{"formula": "Al3P2Sn4", "sg": "P4/mmm", "case": "Al_Sn + Sn_Al antisite pair, charge: 0", "xc": "ML-DFT-r2SCAN", "energy to exchange two nearby atoms [eV]": 0.53}
{"formula": "Sc8CP3Te4", "sg": "P3121", "case": "Te and C on each other's sites, charge: 0", "xc": "ML-DFT-r2SCAN", "energy to exchange two nearby atoms [eV]": 2.58}
{"formula": "CuNi2Te4", "sg": "Fd-3m", "case": "Ni and Te on each other's sites, charge: 0", "xc": "ML-r²SCAN+rVV10", "energy to exchange two nearby atoms [eV]": 2.88}
{"formula": "Li2CoSnS4", "sg": "Pc", "case": "Li and Sn on each other's sites, charge: 0", "xc": "ML-r²SCAN+rVV10", "energy to exchange two nearby atoms [eV]": 1.79}
{"formula": "magnesium metastannate", "sg": "R-3", "case": "Sn_Mg + Mg_Sn antisite pair, charge: 0", "xc": "ML-DFT-r2SCAN", "energy to exchange two nearby atoms [eV]": 1.35}
{"formula": "GeAs4S7", "sg": "P-3m1", "case": "As and Ge on each other's sites, charge: 0", "xc": "ML-r²SCAN+rVV10", "energy to exchange two nearby atoms [eV]": 0.00}
{"formula": "Ga2GeS", "sg": "I-42d", "case": "Ge_Ga + Ga_Ge antisite pair, charge: 0", "xc": "ML-r²SCAN+rVV10", "energy to exchange two nearby atoms [eV]": 1.32}
{"formula": "AgCs3In10Ti", "sg": "Pmna", "case": "Cs_In + In_Cs antisite pair, charge: 0", "xc": "ML-DFT-r2SCAN", "energy to exchange two nearby atoms [eV]": 1.36}
{"formula": "WRe3C2", "sg": "P-6m2", "case": "Re and W on each other's sites, charge: 0", "xc": "ML-DFT-r2SCAN", "energy to exchange two nearby atoms [eV]": 0.12}
{"formula": "Cu2Mg2Ta15", "sg": "R-3m", "case": "Cu_Ta + Ta_Cu antisite pair, charge: 0", "xc": "ML-DFT-r2SCAN", "energy to exchange two nearby atoms [eV]": -0.02}
{"formula": "BPY2", "sg": "P6_3/mmc", "case": "B_P + P_B antisite pair, charge: 0", "xc": "ML-DFT-r2SCAN", "energy to exchange two nearby atoms [eV]": 2.10}
{"formula": "CrN2V", "sg": "Pmc2_1", "case": "Cr_N + N_Cr antisite pair, charge: 0", "xc": "ML-DFT-r2SCAN", "energy to exchange two nearby atoms [eV]": 9.62}
{"formula": "AsFe3Se4", "sg": "I-42m", "case": "As_Fe + Fe_As antisite pair, charge: 0", "xc": "ML-DFT-r2SCAN", "energy to exchange two nearby atoms [eV]": 1.54}
{"formula": "PSe5Zr4", "sg": "C2/m", "case": "P_Se + Se_P antisite pair, charge: 0", "xc": "ML-DFT-r2SCAN", "energy to exchange two nearby atoms [eV]": 1.18}
{"formula": "lithium thiogallate", "sg": "I-42d", "case": "Li_Ga + Ga_Li antisite pair, charge: 0", "xc": "ML-DFT-r2SCAN", "energy to exchange two nearby atoms [eV]": 1.72}
{"formula": "V3P2", "sg": "P4/m", "case": "P and V on each other's sites, charge: 0", "xc": "ML-DFT-r2SCAN", "energy to exchange two nearby atoms [eV]": 4.96}
{"formula": "Cd2Hg2S16Si3Sr6", "sg": "Fddd", "case": "S_Sr + Sr_S antisite pair, charge: 0", "xc": "ML-DFT-r2SCAN", "energy to exchange two nearby atoms [eV]": 3.84}
{"formula": "CoO8P2Sr", "sg": "C2/m", "case": "Sr_Co + Co_Sr antisite pair, charge: 0", "xc": "ML-r²SCAN+U", "energy to exchange two nearby atoms [eV]": 5.06}
{"formula": "Cs4O32Pt4S7Se", "sg": "P2_1/c", "case": "Pt_Cs + Cs_Pt antisite pair, charge: 0", "xc": "ML-DFT-r2SCAN", "energy to exchange two nearby atoms [eV]": 4.12}
{"formula": "MgO4V", "sg": "C2/m", "case": "Mg/V site exchange, charge: 0", "xc": "ML-r²SCAN+U", "energy to exchange two nearby atoms [eV]": 2.82}
{"formula": "Ni3P-type GeTa3", "case": "Ge_Ta + Ta_Ge antisite pair, charge: 0", "xc": "ML-DFT-r2SCAN", "energy to exchange two nearby atoms [eV]": 2.84}
{"formula": "La3Mn8", "sg": "R-3m", "case": "Mn_La + La_Mn antisite pair, charge: 0", "xc": "ML-DFT-r2SCAN", "energy to exchange two nearby atoms [eV]": 1.84}
{"formula": "Ga3Si4Sr2", "sg": "C2/m", "case": "Sr_Si + Si_Sr antisite pair, charge: 0", "xc": "ML-DFT-r2SCAN", "energy to exchange two nearby atoms [eV]": 2.88}
{"formula": "silver antimony telluride", "sg": "Pnma", "case": "Ag_Sb + Sb_Ag antisite pair, charge: 0", "xc": "ML-r²SCAN+rVV10", "energy to exchange two nearby atoms [eV]": 0.81}
{"formula": "GaPO4", "sg": "C2/m", "case": "Ga and P on each other's sites, charge: 0", "xc": "ML-DFT-r2SCAN", "energy to exchange two nearby atoms [eV]": 3.12}
{"formula": "BaPd", "sg": "Pnma", "case": "Pd_Ba + Ba_Pd antisite pair, charge: 0", "xc": "ML-DFT-r2SCAN", "energy to exchange two nearby atoms [eV]": 4.23}
{"formula": "palladium monogermanide", "sg": "Pnma", "case": "Ge_Pd + Pd_Ge antisite pair, charge: 0", "xc": "ML-DFT-r2SCAN", "energy to exchange two nearby atoms [eV]": 2.13}
{"formula": "LiSe2V", "sg": "I-42d", "case": "Li_Se + Se_Li antisite pair, charge: 0", "xc": "ML-r²SCAN+rVV10", "energy to exchange two nearby atoms [eV]": 3.39}
{"formula": "monoclinic Pr₂Ge₆BiTe₄", "sg": "P2₁/c", "case": "Pr–Te antisite pair, charge: 0", "xc": "ML-r²SCAN+rVV10", "energy to exchange two nearby atoms [eV]": 2.70}
{"formula": "Mg3Rh6SbSr", "sg": "P-6m2", "case": "Sb_Mg + Mg_Sb antisite pair, charge: 0", "xc": "ML-DFT-r2SCAN", "energy to exchange two nearby atoms [eV]": 0.79}
{"formula": "AsCoFe3Sb3", "sg": "C2/m", "case": "Sb_Co + Co_Sb antisite pair, charge: 0", "xc": "ML-DFT-r2SCAN", "energy to exchange two nearby atoms [eV]": 2.83}
{"formula": "cubic NdOs₄Ge₁₂", "sg": "Im-3", "case": "Nd–Ge antisite pair, charge: 0", "xc": "ML-DFT-r2SCAN", "energy to exchange two nearby atoms [eV]": 2.89}